Estimated by a model fitted to DFT

Crystal & Theory & Remark & Result \\
\hline
ScAuSn(100) (F-43m) covered by PtGe2(110) (Pnnm) & surrogate r2SCAN+rVV10 & this method failed a lab check: work of separation & interface separation energy 1.77 J/m^2 \\
Fm-3m Rh(111) on P-3m1 CaMg2N2(0001) & surrogate r2SCAN+rVV10 & this method failed a lab check: work of separation & interface separation energy 1.92 J/m^2 \\
NbO(100) (Pm-3m) covered by PrB6(111) (Pm-3m) & surrogate r2SCAN+rVV10 & - & interface separation energy 2.91 J/m^2 \\
Al3Sc(111) on Pd2Si(11−21) (Fe2P structure) & surrogate r2SCAN+rVV10 & this method has passed no lab check, and failed one on pairs that react & work of interfacial separation per unit area 2.85 J/m^2 \\
R-3m KBiS2(10-14) on P42/mnm MgH2(101) & surrogate r2SCAN+rVV10 & - & interface separation energy 0.58 J/m^2 \\
CdZnTe2(112) (P-4m2) [zincblende (110)] covered by SrS(100) (Fm-3m) & surrogate r2SCAN+rVV10 & - & interface separation energy 0.3 J/m^2 \\
PtCoO2(01-12) (R-3m) covered by MnAs(10-10) (P63/mmc) & surrogate r2SCAN+rVV10 & - & interface separation energy 1.53 J/m^2 \\
Im-3m Cr(110) on Pca21 HfO2(210) & surrogate r2SCAN+rVV10 & this method failed a lab check: work of separation & interface separation energy 1.88 J/m^2 \\
TaSb2(001) (C2/m) covered by Pd2B(010) (Pnnm) & surrogate r2SCAN+rVV10 & - & interface separation energy 2.89 J/m^2 \\
P42/mnm IrO2(110) on Pa-3 RuTe2(100) & surrogate r2SCAN+rVV10 & this method failed a lab check: work of separation & interface separation energy 2.01 J/m^2 \\
Nb2Se(001) (C2/m) covered by VB2(10-11) (P6/mmm) & surrogate r2SCAN+rVV10 & - & interface separation energy 1.66 J/m^2 \\
RbTbSe2(10-11) (R-3m) covered by Ta3B2(111) (P4/mbm) & surrogate r2SCAN+rVV10 & this method failed a lab check: work of separation & interface separation energy 1.34 J/m^2 \\